Crystal  Functional  Remark  Result
aluminum antimonide/AlAs₀.₃₇₅Sb₀.₆₂₅ heterostructure on GaSb(001)  ML-HSE06+SOC  this method failed a lab check  electron barrier from AlSb into AlAs₀.₃₇₅Sb₀.₆₂₅ -0.26 eV
In₀.₅₆₂₅Al₀.₄₃₇₅As₀.₃₇₅P₀.₆₂₅/germanium heterostructure on Ge(110)  ML-HSE06+SOC  this method failed a lab check  electron barrier from In₀.₅₆₂₅Al₀.₄₃₇₅As₀.₃₇₅P₀.₆₂₅ into Ge -0.15 eV
In₀.₅₆₂₅Ga₀.₄₃₇₅As/ZnSe₀.₀₆₂₅Te₀.₉₃₇₅ heterostructure on ZnTe(001)  ML-HSE06+SOC  this method failed a lab check  electron barrier from In₀.₅₆₂₅Ga₀.₄₃₇₅As into ZnSe₀.₀₆₂₅Te₀.₉₃₇₅ 1.39 eV
In₀.₁₈₇₅Al₀.₈₁₂₅As/In₀.₈₁₂₅Ga₀.₁₈₇₅P heterostructure on In₀.₃₇₅Ga₀.₆₂₅As(110)  ML-HSE06+SOC  this method failed a lab check  electron barrier from In₀.₁₈₇₅Al₀.₈₁₂₅As into In₀.₈₁₂₅Ga₀.₁₈₇₅P -0.49 eV
In₀.₄₃₇₅Al₀.₄₃₇₅Ga₀.₁₂₅As/GaAs₀.₃₁₂₅P₀.₄₃₇₅Sb₀.₂₅ heterostructure on GaAs(001)  ML-HSE06+SOC  this method failed a lab check  electron barrier from In₀.₄₃₇₅Al₀.₄₃₇₅Ga₀.₁₂₅As into GaAs₀.₃₁₂₅P₀.₄₃₇₅Sb₀.₂₅ 0.24 eV
indium arsenide/magnesium sulfide heterostructure on In₀.₆₂₅Ga₀.₃₇₅P(110)  ML-HSE06+SOC  this method failed a lab check  electron barrier from InAs into MgS 1.13 eV
In₀.₁₈₇₅Al₀.₈₁₂₅Sb/Al₀.₅₆₂₅Ga₀.₄₃₇₅As heterostructure on AlAs₀.₁₂₅Sb₀.₈₇₅(001)  ML-HSE06+SOC  this method failed a lab check  electron barrier from In₀.₁₈₇₅Al₀.₈₁₂₅Sb into Al₀.₅₆₂₅Ga₀.₄₃₇₅As -0.65 eV
In₀.₂₅Al₀.₆₈₇₅Ga₀.₀₆₂₅As₀.₄₃₇₅P₀.₅₆₂₅/aluminum arsenide heterostructure on InP(001)  ML-HSE06+SOC  this method failed a lab check  electron barrier from In₀.₂₅Al₀.₆₈₇₅Ga₀.₀₆₂₅As₀.₄₃₇₅P₀.₅₆₂₅ into AlAs 0.04 eV
GaAs₀.₈₁₂₅Sb₀.₁₈₇₅/Al₀.₆₂₅Ga₀.₃₇₅As₀.₃₁₂₅Sb₀.₆₈₇₅ heterostructure on In₀.₂₇₇Al₀.₇₂₃As(110)  ML-HSE06+SOC  this method failed a lab check  electron barrier from GaAs₀.₈₁₂₅Sb₀.₁₈₇₅ into Al₀.₆₂₅Ga₀.₃₇₅As₀.₃₁₂₅Sb₀.₆₈₇₅ 0.39 eV
aluminum arsenide/AlSb₀.₈₁₂₅P₀.₁₈₇₅ heterostructure on GaAs(001)  ML-HSE06+SOC  this method failed a lab check  electron barrier from AlAs into AlSb₀.₈₁₂₅P₀.₁₈₇₅ -0.13 eV
In₀.₈₇₅Ga₀.₁₂₅As/In₀.₁₈₇₅Al₀.₈₁₂₅As₀.₆₂₅Sb₀.₃₇₅ heterostructure on In₀.₇₅Al₀.₂₅As(001)  ML-HSE06+SOC  this method failed a lab check  electron barrier from In₀.₈₇₅Ga₀.₁₂₅As into In₀.₁₈₇₅Al₀.₈₁₂₅As₀.₆₂₅Sb₀.₃₇₅ 1.14 eV
In0.625Al0.0625Ga0.3125P/AlAs0.75P0.25 on Ge(001)  ML-HSE06+SOC  this method failed a lab check  electron barrier from In₀.₆₂₅Al₀.₀₆₂₅Ga₀.₃₁₂₅P into AlAs₀.₇₅P₀.₂₅ -0.09 eV
In0.1875Al0.0625Ga0.75As/In0.1875Al0.4375Ga0.375P on GaAs(001)  ML-HSE06+SOC  this method failed a lab check  electron barrier from In₀.₁₈₇₅Al₀.₀₆₂₅Ga₀.₇₅As into In₀.₁₈₇₅Al₀.₄₃₇₅Ga₀.₃₇₅P 0.16 eV
Zn₀.₉₃₇₅Mg₀.₀₆₂₅S₀.₂₅Te₀.₇₅/GaAs₀.₁₂₅Sb₀.₈₇₅ heterostructure on In₀.₈₇₅Ga₀.₁₂₅P(001)  ML-HSE06+SOC  this method failed a lab check  electron barrier from Zn₀.₉₃₇₅Mg₀.₀₆₂₅S₀.₂₅Te₀.₇₅ into GaAs₀.₁₂₅Sb₀.₈₇₅ -0.19 eV
Ge₀.₉₀₆₂₅Sn₀.₀₉₃₇₅/In₀.₃₁₂₅Al₀.₃₁₂₅Ga₀.₃₇₅P₀.₈₇₅Sb₀.₁₂₅ heterostructure on Si₀.₇₅Ge₀.₂₅(001)  ML-HSE06+SOC  this method failed a lab check  electron barrier from Ge₀.₉₀₆₂₅Sn₀.₀₉₃₇₅ into In₀.₃₁₂₅Al₀.₃₁₂₅Ga₀.₃₇₅P₀.₈₇₅Sb₀.₁₂₅ 0.11 eV
Al0.3125Ga0.6875As/In0.25Al0.4375Ga0.3125As0.875P0.125 on GaAs(001)  ML-HSE06+SOC  this method failed a lab check  electron barrier from Al₀.₃₁₂₅Ga₀.₆₈₇₅As into In₀.₂₅Al₀.₄₃₇₅Ga₀.₃₁₂₅As₀.₈₇₅P₀.₁₂₅ -0.02 eV
GaAs0.375Sb0.625/Ge on GaAs(001)  ML-HSE06+SOC  this method failed a lab check  electron barrier from GaAs₀.₃₇₅Sb₀.₆₂₅ into Ge -0.15 eV
Si₀.₄₆₈₇₅Ge₀.₅₃₁₂₅/AlAs₀.₃₁₂₅P₀.₆₈₇₅ heterostructure on AlP(001)  ML-HSE06+SOC  this method failed a lab check  electron barrier from Si₀.₄₆₈₇₅Ge₀.₅₃₁₂₅ into AlAs₀.₃₁₂₅P₀.₆₈₇₅ -0.27 eV
Hg₀.₀₆₂₅Cd₀.₅Mg₀.₄₃₇₅S₀.₁₂₅Se₀.₇₅Te₀.₁₂₅/In₀.₅Al₀.₁₂₅Ga₀.₃₇₅Sb heterostructure on InP(110)  ML-HSE06+SOC  this method failed a lab check  electron barrier from Hg₀.₀₆₂₅Cd₀.₅Mg₀.₄₃₇₅S₀.₁₂₅Se₀.₇₅Te₀.₁₂₅ into In₀.₅Al₀.₁₂₅Ga₀.₃₇₅Sb 0.22 eV
MgSe0.75Te0.25/In0.625Ga0.375As on GaAs(001)  ML-HSE06+SOC  this method failed a lab check  electron barrier from MgSe₀.₇₅Te₀.₂₅ into In₀.₆₂₅Ga₀.₃₇₅As -0.85 eV
In₀.₁₂₅Ga₀.₈₇₅As/AlP₀.₆₂₅Sb₀.₃₇₅ heterostructure on InP(110)  ML-HSE06+SOC  this method failed a lab check  electron barrier from In₀.₁₂₅Ga₀.₈₇₅As into AlP₀.₆₂₅Sb₀.₃₇₅ 0.60 eV
Al₀.₁₈₇₅Ga₀.₈₁₂₅As₀.₆₂₅P₀.₃₇₅/aluminum phosphide heterostructure on GaAs(001)  ML-HSE06+SOC  this method failed a lab check  electron barrier from Al₀.₁₈₇₅Ga₀.₈₁₂₅As₀.₆₂₅P₀.₃₇₅ into AlP -0.61 eV
In₀.₇₅Al₀.₁₈₇₅Ga₀.₀₆₂₅As/AlAs₀.₂₅Sb₀.₇₅ heterostructure on GaSb(001)  ML-HSE06+SOC  this method failed a lab check  electron barrier from In₀.₇₅Al₀.₁₈₇₅Ga₀.₀₆₂₅As into AlAs₀.₂₅Sb₀.₇₅ 1.01 eV
gallium arsenide/Al₀.₆₈₇₅Ga₀.₃₁₂₅As heterostructure on Ge(110)  ML-HSE06+SOC  this method failed a lab check  electron barrier from GaAs into Al₀.₆₈₇₅Ga₀.₃₁₂₅As 0.25 eV